| Crystal | Space group | Method | Debye-averaged speed of sound [km/s] |
|---|---|---|---|
| Fe5 P4 S16 | #2 | ML-r2SCAN+U | 2.45 |
| Fe1 Sc6 Te1 | #148 | ML-DFT (r2SCAN) | 2.87 |
| Er4Al3 | R-3 | ML-DFT (r2SCAN) | 2.43 |
| Bi6 Li1 Sb2 Sn1 Y5 | #8 | ML-r2SCAN+rVV10 | 2.19 |
| Ga1 Hf1 Ni1 Rh1 | #119 | ML-DFT (r2SCAN) | 2.41 |
| B10 Pt4 Sb1 | #160 | ML-DFT (r2SCAN) | 3.12 |
| Nb6Ga2Si | Fm-3m | ML-DFT (r2SCAN) | 3.46 |
| Ba1 Mg3 Pd1 | #107 | ML-r2SCAN+rVV10 | 2.20 |
| C1 Hf2 Ta1 | #20 | ML-DFT (r2SCAN) | 2.81 |
| Hf5 Mo1 Te4 | #123 | ML-DFT (r2SCAN) | 2.12 |
| Y3TiO6 | P1 | ML-r2SCAN+U | 3.97 |
| Cr4 Pd2 Ru1 Sb6 | #166 | ML-DFT (r2SCAN) | 2.51 |
| As4 In1 Mg2 Nb1 | #31 | ML-DFT (r2SCAN) | 2.55 |
| C1 In1 O1 Ti3 | #164 | ML-DFT (r2SCAN) | 4.60 |
| Ca2MgZn3Sn4 | P-4m2 | ML-DFT (r2SCAN) | 2.27 |
| Sc24V2Ga3Cu7 | Pmma | ML-DFT (r2SCAN) | 3.45 |